HfNbCdCuGe2 [Pnma]
functional: ML-DFT (r2SCAN)
predicted band-gap energy: 0.00 eV

Ga3AlSb4 [P-43m], substitutional Mg on the Ga site
functional: ML-r2SCAN+rVV10 with HSE06 band edges
remark: further charges may be stable
(-/0) defect level above the top of the valence band: 0.01 eV